ML-r2SCAN meta-GGA predicts that KMgSnUO7 (space group Ama2) has an isotopically pure average lattice thermal conductivity at 300 K (r2SCAN, BTE) of 2.47 W/m-K.
ML-r2SCAN meta-GGA gives In-doped Ag at 400 K a free energy change per solute atom on segregation from the bulk to grain boundaries of -0.14 eV.
ML-r2SCAN+U predicts that CdYPuO6 (space group P-31c) has an effective hole mass of 3.06 m_0.
ML-r2SCAN with HSE06 band edges predicts that the YNi3/Si(110) interface, with segregated In (remark: this method failed a lab check) has a Schottky barrier height for electrons of 0.46 eV.
ML-r2SCAN meta-GGA predicts that NaLiFe2P2 (space group P4mm) has a shear modulus of 33.6 GPa.
ML-r2SCAN meta-GGA predicts that the (11-20) surface of BaBiAsO6 (space group P312) has an E_surf of 0.79 J m-2.
ML-r2SCAN+rVV10 with HSE06 band edges predicts that the In(101)/1L α-In2Se3 (octahedral In down) junction (remark: this method failed a lab check) has a Schottky barrier height for electrons of -0.55 eV.
ML-r2SCAN meta-GGA gives the (112) surface plane of Zr3PdS (space group Cmcm) an E_surf of 1.52 J m-2.